{"formula": "trigonal MgPdIrO6", "sg": "P312", "case": "calculated at 300 K", "xc": "ML-r2SCAN", "percentage contribution of tunneling to thermal conductivity": 1}
{"formula": "orthorhombic Ru3Cu", "sg": "Pmmn", "xc": "ML-r2SCAN", "Debye temp. [K]": 460}